Learned estimates of DFT results for known or invented materials (not first-principles results):

ML-r2SCAN meta-GGA run on SrNbSc3RuSn2 [P4/mmm] finished: formation enthalpy = -0.6 eV atom⁻¹